Surrogate-model predictions

Q: What does ML-HSE give for the calcium–zirconium complex (Ca$_{\mathrm{B}}$–Zr$_{\mathrm{B}}$) in h-boron nitride (P6$_{3}$/mmc) (remark: shallow levels aren't counted)?
A: The charge-state transition level (+/2+) referenced to the VBM is 0.7 eV.

Q: What does estimated HSE give for F on O's site next to La on Hf's site in HfO2 (Pca21) (remark: shallow levels aren't counted)?
A: The charge-state transition level (2-/0) under the CBM is 0.59 eV.

Q: What does ML-predicted HSE give for I on O's site next to Zr on Zn's site in wurtzite ZnO (P63mc)?
A: The binding energy ((I$_{\mathrm{O}}$–Zr$_{\mathrm{Zn}}$) (q = +1) formed from I$_{\mathrm{O}}$ (q = +1) + Zr$_{\mathrm{Zn}}$ (q = +2) + 2 e⁻, positive means attraction) is -0.87 eV.

Task: estimate the estimated HSE result for C on Si's site next to Cd on Si's site in α-quartz SiO2 (P3221) (remark: shallow levels aren't counted).
Answer: charge-state transition level (0/+) referenced to the VBM 0.84 eV